Machine-learning estimates, not calculations

{"compound": "zinc-blende ZnTe", "space_group": "F-43m", "system": "vacancy-assisted diffusion of substitutional Sn on Zn sites, neutral", "method": "ML-estimated HSE06", "migration barrier [eV]": 1.54}